Estimates for ideal, clean interfaces

Calculations on a BaSe3(001)/hexagonal CdSe(11-20) junction with ML-estimated r2SCAN+rVV10 yield a work of separation W_sep of 0.5 J/m2.
Calculations on Fm-3m TaC(100) on R-3 MgPdF6(01-12) with ML-estimated r2SCAN+rVV10 (remark: this method failed a lab check: work of separation) yield a work of separation W_sep of 2.27 J/m2.
With ML-estimated r2SCAN+rVV10, we obtain for a Zr5Te4(110)/ZrB12(100) junction a work of separation W_sep of 1.86 J/m2.
With ML-estimated r2SCAN+rVV10, we obtain for a ZnFe2O4(111)/Ba5Ta4O15(0001) junction a work of separation W_sep of 0.39 J/m2.
Calculations on a VB(010)/cubic La(100) junction with ML-estimated r2SCAN+rVV10 yield a work of separation W_sep of 2.95 J/m2.
Calculations on an YCuS2(001)/YOF(0001) junction with ML-estimated r2SCAN+rVV10 yield a work of separation W_sep of 0.33 J/m2.
With ML-estimated r2SCAN+rVV10, we obtain for an InF3(10-14)/t-HfO2(001) junction a work of separation W_sep of 1.89 J/m2.
With ML-estimated r2SCAN+rVV10, we obtain for a Cu6Sn5(001)/YSi(001) junction a work of separation W_sep of 2.13 J/m2.
With ML-estimated r2SCAN+rVV10, we obtain for an YPd3(100)/Ru5Si3(100) junction a work of separation W_sep of 3.52 J/m2.
Calculations on I41md NbAs(001) on Pm-3m FeNi3(110) with ML-estimated r2SCAN+rVV10 yield a work of separation W_sep of 5.29 J/m2.
With ML-estimated r2SCAN+rVV10, we obtain for a Hf5Te4(110)/NiS(11-20) junction a work of separation W_sep of 1.51 J/m2.
Calculations on a K(111)/YOF(01-12) junction with ML-estimated r2SCAN+rVV10 (remark: this method failed a lab check: work of separation) yield a work of separation W_sep of 0.52 J/m2.
Calculations on I-4 ZnAl2Te4(100) on P4/nmm BaHfN2(001) with ML-estimated r2SCAN+rVV10 yield a work of separation W_sep of 0.45 J/m2.
Calculations on a SiC(111)A [F-43m]/V2O5(001) junction with ML-estimated r2SCAN+rVV10 yield a work of separation W_sep of 2.13 J/m2.
With ML-estimated r2SCAN+rVV10, we obtain for Fm-3m Pd(111) on I4/mcm Ni2B(101) a work of separation W_sep of 4.18 J/m2.
Calculations on Cmcm Zr3AlN(001) on P63/mcm Hf5Al3N(10-11) with ML-estimated r2SCAN+rVV10 yield a work of separation W_sep of 3.1 J/m2.
Calculations on a FeSi2(010)/NdBO3(101) junction with ML-estimated r2SCAN+rVV10 yield a work of separation W_sep of 0.88 J/m2.
Calculations on P63/mmc WB2(0001) on Fm-3m HfO2(111) with ML-estimated r2SCAN+rVV10 (remark: this method failed a lab check: work of separation) yield a work of separation W_sep of 1.93 J/m2.
With ML-estimated r2SCAN+rVV10, we obtain for a NbRh3(100)/SrRuO3(010) junction a work of separation W_sep of 4.6 J/m2.
Calculations on a Co(0001) coating on YSi(111) with ML-estimated r2SCAN+rVV10 (remark: this method has passed no lab check, and failed one on pairs that react) yield a work of separation W_sep of 3.08 J/m2.
Calculations on a Zr(0001) coating on CaMoO4(112) with ML-estimated r2SCAN+rVV10 (remark: this method failed a lab check: a work of adhesion's change between two substrates) yield a work of separation W_sep of 2.7 J/m2.
With ML-estimated r2SCAN+rVV10, we obtain for a BaMoO3(100)/PdTe2(0001) junction a work of separation W_sep of 1.03 J/m2.
Calculations on a Ni3Sn4(100)/Pb3O4(110) junction with ML-estimated r2SCAN+rVV10 (remark: this method failed a lab check: work of separation) yield a work of separation W_sep of 1.33 J/m2.
Calculations on Tl(0001) on Nb-ended NbB2(0001) (aluminium diboride structure) with ML-estimated r2SCAN+rVV10 (remark: this method has passed no lab check, and failed one on pairs that react) yield a work of separation W_sep of 2.39 J/m2.